Estimated by a model fitted to DFT

SrSnO<sub>3</sub>(010)/Cs<sub>2</sub>TeBr<sub>6</sub>(100) stack | ML-r2SCAN+rVV10 | work of interfacial separation 0.3 J/m2
Fdd2 Y3Ge5(001) on Pm-3m KMgF3(100) | ML-r2SCAN+rVV10 (remark: this method failed a lab check: work of separation) | work of interfacial separation 0.5 J/m2
Fm-3m YSe(100) on R-3m Ba3As2O8(0001) | ML-r2SCAN+rVV10 (remark: this method failed a lab check: work of separation) | work of interfacial separation 0.5 J/m2
I41md TaAs(101) on Im-3m Nb(111) | ML-r2SCAN+rVV10 | work of interfacial separation 3.7 J/m2